ML estimates for materials that may not exist:

## Er₂BaO₄ (Pc), (010)-oriented surface
ML-r²SCAN results
remark: 4f levels left out
ionization potential (IP): 4.49 eV

## a-B₃₀Nb₅Ta₂₆Ti₃₉
ML-r²SCAN results
remark: a learned potential made the glass
formation energy per atom (E_form): -0.23 eV/atom

## PdAu2F8 (P21/c), Au and Pd on each other's sites, charge: 0
ML-r²SCAN results
ΔE for site exchange of a nearby atom pair: 1.34 eV

## RhPtS4 (Cc)
ML-r²SCAN results
G: 45.0 GPa

## AgAlSe2 (P3m1), (01-11) surface
ML-r2SCAN+rVV10 results
surface energy: 0.41 J/m2

## In₆AgK₃Li₂Se₁₂ (C2/m)
ML-r2SCAN+rVV10 results
G: 24.3 GPa

## Bi₀.₅Y₀.₅LuO₃/PbHfO₃ heterostructure on a (001) Sr₀.₅Pb₀.₅TiO₃ substrate
an ML model of a dielectric-dependent hybrid + SOC results
remark: this method failed a lab check
VBM of Y₀.₅Bi₀.₅LuO₃ relative to PbHfO₃: 0.45 eV

## bilayer Ti2PS2
ML-r2SCAN+rVV10 results
remark: this method failed a lab check
work of separation: 0.371 J/m2